These calculated values have been blurred a little, so none is exact

compound, symmetry, system, method, remark, result
zinc-blende CdTe, -, complex of one H atom in an interstitial position and the In_Cd substitutional defect at nearest-neighbour separation, approximate HSE06, -, binding energy (Fermi level at the valence band's top) -0.32 eV
SiC, P63mc, "Ga on interstitial sites, q = +1, 4H", approximate r2SCAN, -, energy barrier for diffusion (excluding formation) (within the (0 0 1) plane) 2.03 eV
β-Si3N4, -, Al_Si-B_Si complex, approximate HSE06, the host may rearrange around Al_Si–B_Si(+1), binding energy (attraction positive) for Al_Si(0) + B_Si(0) + h⁺ → Al_Si–B_Si(+1) 0.78 eV
zinc-blende InP, F-43m, Si on In's site next to a vacancy of In, approximate HSE06, Si_In–v_In can rearrange into a lower defect; v_In can rearrange into a lower defect, binding energy (attraction positive) for Si_In(+1) + v_In(-1) → Si_In–v_In(0) 0.81 eV
CuAu-I ordered InGaAs2, -, "Sn on In's site next to a vacancy of In, an ordered alloy", approximate HSE06, Sn_In–v_In can rearrange into a lower defect; v_In can rearrange into a lower defect, binding energy in the neutral charge state 0.95 eV
bulk 2H-MoS2, -, complex of a Cl_S substitution and Se at a S site, approximate HSE06, Cl_S–Se_S(0) has its parts in two layers, binding energy with pair and constituents neutral -0.17 eV
C, Fd-3m, single Ge atom replacing C immediately neighbouring the S-on-C substitution, approximate HSE06, -, neutral-state association energy 0.16 eV
beta-Ga2O3, -, 1NN complex of Mg on the Ga sublattice with Fe at a site normally held by Ga, approximate HSE06, -, binding energy (attraction positive) for Fe_Ga(0) + Mg_Ga(0) → Fe_Ga–Mg_Ga(0) 0.37 eV
monoclinic HfO2, P21/c, N_i interstitial beside a Si_Hf substitution, approximate HSE06, -, +2/+1 thermodynamic level below the CBM 2.58 eV
bulk hexagonal BN, -, Si on the B site next to a V_B vacancy, approximate HSE06, Si_B–v_B(-3) may not be converged; v_B can rearrange into a lower defect, pair binding energy (Si_B(-1) + v_B(-2) → Si_B–v_B(-3)) 1.53 eV
zincite (ZnO), -, nearest-neighbour configuration of S at a site normally held by O and Ag occupying one Zn site, approximate HSE06, the host may rearrange around S_O(+2), energy released by the reaction Ag_Zn(+1) + S_O(+2) → Ag_Zn–S_O(+3) 2.73 eV
bixbyite In2O3, -, C on O's site next to interstitial F, approximate HSE06, C_O–F_i(+2) can rearrange into a lower defect; at or just beyond a band edge in HSE06, transition level above valence band (+2/0) 3.34 eV
rutile TiO2, -, interstitial H atom paired with interstitial H at nearest-neighbour distance, approximate HSE06, sensitive to the host's soft mode, binding energy (positive if they attract) (Fermi level at the host's own trapped hole's level) 0.09 eV
wurtzite GaN, P63mc, Be at a site normally held by Ga in the first coordination shell of substitutional Li on the Ga site, approximate HSE06, the host may rearrange around Be_Ga–Li_Ga(0), neutral-state association energy 1.37 eV
diamond-cubic Ge, Fd-3m, 1NN complex of the H_i defect with one Sb atom in place of a host Ge atom, approximate HSE06, -, binding energy for all-neutral constituents 1.88 eV
SnO, -, "Ge in interstitial configuration carrying total charge 0, tetragonal", approximate r2SCAN, -, migration barrier (within the (0 0 1) plane) 0.99 eV
cubic Sc2O3, Ia-3, V_O-V_O complex, approximate HSE06, -, binding energy (positive if they attract) (Fermi level at the conduction band's bottom) 0.14 eV
"Hf0.5Zr0.5O2 in hafnia's polar orthorhombic form, with Hf and Zr in alternate (001) planes", -, complex of one Sr atom in place of a host Hf atom and one Ti atom in place of a host Hf atom at nearest-neighbour separation, approximate HSE06, the host may rearrange around Sr_Hf–Ti_Hf(+1); a lower state of Sr_Hf–Ti_Hf(+1) may be missing; the host may rearrange around Sr_Hf(+2); the host may rearrange around Ti_Hf(+2), binding energy evaluated at the host's own trapped hole's level 0.35 eV
GaP, F-43m, "migration of interstitial Cu, zinc-blende, charge +1", approximate r2SCAN, -, activation energy for migration (in all three dimensions) 0.47 eV
sphalerite ZnTe, -, vacant Zn site next to a vacancy on the Zn site, approximate HSE06, the host may rearrange around v_Zn–v_Zn(0); v_Zn–v_Zn can rearrange into a lower defect, defect-pair binding energy for v_Zn(0) + v_Zn(0) → v_Zn–v_Zn(0) 0.99 eV
hexagonal La2O3, -, complex of N substituting for O and the N-on-O substitution at nearest-neighbour separation, approximate HSE06, a level of N_O–N_O may be missing, transition level above valence band (+2/-2) 3.36 eV
wurtzite AlN, P63mc, nearest-neighbor pair of a N_i interstitial and oxygen replacing a nitrogen atom, approximate HSE06, the host may rearrange around O_N–N_i(+1), location of ε(+1/0) above the valence band edge 1.44 eV
Si2N2O, -, "Pt_i, q = 0, orthorhombic", approximate HSE06, -, hopping barrier for long-range diffusion (along [0 0 1]) 0.2 eV
GaAs, F-43m, "Al substituting Ga and migrating via a Ga vacancy carrying total charge -3, zinc-blende", approximate r2SCAN, -, migration barrier (in all three dimensions) 2.17 eV
MgO, Fm-3m, "Cr(i)^+3, rock-salt, unpaired electrons: 3", approximate HSE06, "1 of the search's elastic bands or relaxations gave no result, which could hide a lower path; In r2SCAN a form with the displaced host atom further from the guest, or the host further rearranged, lies up to 0.8 eV below the lowest compact form", migration barrier (in all three dimensions) 1.33 eV
2H-WSe2, -, Ta_W-H_i complex, approximate HSE06, -, complex binding energy with E_F at mid-gap 0.7 eV
BAs, -, "vacancy-mediated Sc_B (V_B partner) in charge state -3, zinc-blende", approximate HSE06, -, migration enthalpy (in all three dimensions) 3.76 eV
α-quartz SiO2, -, Ga in place of one Si atom paired with Mg on the Si site, approximate HSE06, Ga_Si–Mg_Si(-3) may not be converged, location of ε(-2/-3) above the valence band edge 5.27 eV
α-Al2O3, -, Ca on Al's site next to La on Al's site, approximate HSE06, -, equilibrium binding energy at the conduction band's bottom 0.36 eV
zinc-blende ZnSe, F-43m, complex of Cl in place of one Se atom and In on the Zn site, approximate HSE06, -, ε(+2/0) referenced to the valence band edge 1.88 eV
monoclinic ZrO2, P21/c, nearest-neighbour pair of a single Sr atom replacing Zr and Ge on the Zr sublattice, approximate HSE06, the host may rearrange around Ge_Zr–Sr_Zr(0); the host may rearrange around Sr_Zr(0), "energy lowering upon pairing, Ge_Zr(0) + Sr_Zr(0) → Ge_Zr–Sr_Zr(0) 1.04 eV"
tetragonal SrTiO3, -, complex of a single Sc atom replacing Ti and Sc occupying one Ti site at nearest-neighbour separation, approximate HSE06, "sensitive to the host's soft mode; the perfect host can distort, which the reference lacks", binding energy (positive if they attract) (between neutral defects) 0.07 eV